{"formula": "(110)-oriented C₆Ga₆Lu₄Nb₅Re₃ surface", "sg": "Cm", "xc": "ML-DFT-PBEsol", "surface energy [J m⁻²]": 2.1}